Formula & Symmetry & Case & Theory & Remark & Result \\
\hline
MgWO$_{3}$(10$\bar{1}$1) slab & R3c & - & ML-r2SCAN+U & - & surface formation energy 1.53 J/m2 \\
Sc$_{2}$Te & P$\bar{3}$m1 & - & ML-r²SCAN & - & ω$_{p}$ 2.29 eV \\
Sc$_{5}$ZrRu$_{4}$ & P4/mmm & - & ML-r²SCAN & - & ω$_{p}$ 4.93 eV \\
glassy Si$_{0.11}$Sb$_{0.28}$S$_{0.61}$ & - & - & ML-r²SCAN & a learned potential made the glass & total dielectric constant (electronic + ionic) 13.9 \\
Lu$_{3}$ScO$_{6}$ & C2/m & - & ML-r²SCAN & without LO-TO splitting & highest phonon wavenumber at q = 0 (without LO–TO splitting) 645 cm^-1 \\
ZrPbS3 & Pnma & S on Pb's site, in the growth that favours it most & ML-r2SCAN+rVV10 with HSE06 band edges & further charges may be stable & defect formation energy at mid-gap 1.52 eV \\
cubic SrF$_{2}$(110)/trigonal SrZnO$_{2}$(01$\bar{1}$2) heterojunction & - & - & ML-r2SCAN+rVV10 with HSE06 band edges & - & valence band offset E$_{v}$(SrF$_{2}$) − E$_{v}$(SrZnO$_{2}$) -3.39 eV \\
NbRh on 3C-SiC(001) & - & - & ML-r²SCAN & - & interfacial energy γ 1.34 J/m2 \\
AlGeO3 & P-31m & - & ML-r2SCAN, quasi-harmonic to first order & - & mean linear thermal expansion coefficient at 300 K from r2SCAN 3.6 10⁻⁶/K \\
Ag & - & isolated Ba impurity & ML-r²SCAN & - & enthalpy of solution from the pure element 1.05 eV \\
Au$_{4}$BiSb$_{3}$(100) slab & Pm$\bar{3}$m & - & ML-r²SCAN & - & surface formation energy 0.48 J/m2 \\
Cu$_{5}$Nb$_{4}$O$_{12}$ & C2/m & neutral oxygen monovacancy, at the O-rich extreme & ML-r²SCAN & - & formation enthalpy 4.20 eV \\
1L-MoS$_{2}$ in contact with Tl(0001) & - & - & ML-r2SCAN+rVV10 & - & W$_{ad}$ (unrelaxed) 0.50 J/m2 \\
KRbReHg$_{2}$O$_{6}$ & C2/m & - & ML-r²SCAN & - & average electron effective mass 1.78 m_0 \\
P4/mmm CoPt(001) on P21/c SrBiO3(010) & - & - & ML-r2SCAN+rVV10 with HSE06 band edges & this method failed a lab check & Schottky barrier Φ$_{n}$ 0.07 eV \\
NbMnRhSi & F$\bar{4}$3m & - & ML-r²SCAN & - & incompressibility 206 GPa \\
monoclinic LaAgMgTeO6 & P21 & Ag vacancy (V_Ag), in the growth that favours it most & ML-r2SCAN with HSE06 band edges & further charges may be stable & defect formation energy at mid-gap 0.26 eV \\
RhSCl & Pmm2 & - & ML-r2SCAN+rVV10 & - & hole effective mass m$_{p}$* 0.92 m_0 \\
WNi12Ge3 & Im-3m & neutral Ge vacancy, Ge-rich & ML-r²SCAN & - & formation enthalpy 1.77 eV \\
Pt(111) on Ru-ended RuSi(111) (caesium chloride structure) & - & - & ML-r2SCAN+rVV10 & this method failed a lab check & reversible work per unit area to separate the interface into two free surfaces 3.97 J/m2 \\
half-Heusler YPtSb(110)/1:2 ordered perovskite Ba$_{3}$MgNb$_{2}$O$_{9}$(01$\bar{1}$1) heterojunction & - & - & ML-r2SCAN+rVV10 with HSE06 band edges & - & valence band offset E$_{v}$(YPtSb) − E$_{v}$(Ba$_{3}$MgNb$_{2}$O$_{9}$) 4.12 eV \\
MgRh$_{6}$SiP$_{3}$ & P$\bar{6}$m2 & - & ML-r²SCAN & - & ΔH$_{f}$ -0.81 eV/atom \\
Ba$_{2}$CaAl$_{2}$P$_{4}$ & C2/m & substitutional oxygen impurity at the phosphorus site & ML-HSE & further charges may be stable & (+1/0) charge transition level above the VBM 1.03 eV \\
Li8Zn9Si6N16 & P4/nmm & - & ML-r²SCAN & - & ΔH$_{f}$ -0.76 eV/atom \\